Machine-learning estimates, not calculations

Calculations on cubic ZnAl2O4(100)/orthorhombic CaZrO3(010) with estimated r2SCAN+rVV10 yield a work of separation of 2.61 J/m².